SrY2O4 (strontium yttrium oxide) (No. 227), oxygen-site carbon (CO) by ML-HSE06 (remark: further charges may be stable) → E(+/0) - E_VBM 2.73 eV
MoZn2 (No. 227) by ML-r2SCAN → E_form -0.02 eV per atom